Calculated results with some random noise added

HfO<sub>2</sub> [Pca2<sub>1</sub>], defect pair of a substitutional Sc impurity at the Hf site and a substitutional Si impurity at the Hf site by approximate hybrid DFT (HSE06) (remark: the host may rearrange around Sc_Hf–Si_Hf(+1)) → transition level above valence band (+1/0) 0.32 eV